Rough figures, taken from calculations and perturbed at random

formula	space group	case	theory	remark	result
m-HfO2	-	sulfur at the oxygen position complexed with niobium at the hafnium position (S_O–Nb_Hf)	approximate hybrid DFT (HSE06)	a level of Nb_Hf–S_O may be missing	transition level below conduction band (0/-1) 1.11 eV
cubic Y2O3	Ia-3	Zr on Y's site	approximate hybrid DFT (HSE06)	-	transition level below conduction band (+1/0) 0.64 eV
rutile SnO2	P4_2/mnm, No. 136	aluminum at the tin position complexed with aluminum at the tin position (Al_Sn–Al_Sn)	approximate hybrid DFT (HSE06)	-	transition level below conduction band (+1/0) 2.27 eV
alpha-quartz SiO2	P3221	F on O's site next to a vacancy of Si	approximate hybrid DFT (HSE06)	F_O–v_Si(-3) may not be converged	transition level below conduction band (-2/-3) 2.9 eV
cubic GaAs	-	vacancy on the gallium sublattice complexed with beryllium at the gallium position (V_Ga–Be_Ga)	approximate hybrid DFT (HSE06)	Be_Ga–v_Ga can rearrange into a lower defect	transition level below conduction band (-2/-3) 0.72 eV
α-Al2O3	-	vacancy on the aluminum sublattice complexed with carbon at the aluminum position (V_Al–C_Al)	approximate hybrid DFT (HSE06)	C_Al–v_Al(-3) may not be converged; C_Al–v_Al(-4) may not be converged	transition level below conduction band (-3/-4) 1.8 eV
Si2N2O	Cmc2_1, No. 36	phosphorus at the silicon position (P_Si)	approximate hybrid DFT (HSE06)	-	transition level below conduction band (+1/-1) 1.86 eV
alpha-CaF2	-	vacancy on the calcium sublattice complexed with a vacancy on the calcium sublattice (V_Ca–V_Ca)	approximate hybrid DFT (HSE06)	v_Ca–v_Ca(-3) may not be converged; v_Ca–v_Ca(-4) may not be converged	transition level below conduction band (-3/-4) 5.67 eV
wurtzite AlN	P63mc	B on Al's site next to Li on Al's site	approximate hybrid DFT (HSE06)	-	transition level below conduction band (0/-1) 4.58 eV
wurtzite GaN	P6_3mc, No. 186	vacancy on the gallium sublattice complexed with cadmium at the gallium position (V_Ga–Cd_Ga)	approximate hybrid DFT (HSE06)	Cd_Ga–v_Ga(-4) may not be converged; Cd_Ga–v_Ga can rearrange into a lower defect	transition level below conduction band (-3/-4) 0.51 eV
4H-SiC	-	native carbon interstitial complexed with magnesium at the silicon position (C_i–Mg_Si)	approximate hybrid DFT (HSE06)	Mg_Si–C_i can rearrange into a lower defect	transition level below conduction band (0/-1) 1.66 eV
monoclinic Ga2O3	-	zirconium at the gallium position complexed with germanium at the gallium position (Zr_Ga–Ge_Ga)	approximate hybrid DFT (HSE06)	at or just beyond a band edge in HSE06	transition level below conduction band (+2/0) 0.09 eV